Estimates, from a fitted model

# ML-estimated band-gap energy [eV]
K0.98Rb0.02CeSiS4 (space group P21/m) is 2.85
Cu6SiF12 is 3.16
KTaS5Si is 1.98
In1.71Cu0.29Se2.65 is 1.15
TlAg2NbSe4 is 1.74
Cs2NaBiI6 is 1.85
La2GdV2GaO11 is 3.35
Sm0.5Er0.5ScO3 is 5.44
Ba3Bi2Pb2W2O14 is 2.87
MnC1.6In0.4S2N2 is 3.56
TiSeO4 is 3.28
AlH6C2SeBr3 is 3.60
CsRb2ReF6 is 2.41
Tl2DyCu3Se4 is 1.02
P2S5 (space group P21/c) is 3.18
Li2CaAs2O7 is 5.24
Li9Bi13S24 is 0.78
RbSiBiS3.94O0.06 is 2.11
AgAl0.92Ga0.08Te2 is 2.12
Pr1.96Gd0.04WO6 is 3.65
Ba2P1.64In0.36Se5 is 1.97
Sr12Ti17B7.8Ga0.2O58 is 3.43
Sb2Ge2.85Sn0.15 is 0.59
Cs2SI6 (space group Fm-3m) is 1.56
TeI2 is 1.48
CaZn8N6 is 1.64
Sr3LiSc6SbS14 is 2.08
CuGa0.3In0.7S2 (space group I-42d) is 1.68
Fe2MoO6 is 1.72
CuHgKS2 is 1.66
Sr0.2Pb0.8S is 1.19
MnSe1.96S0.04 is 1.54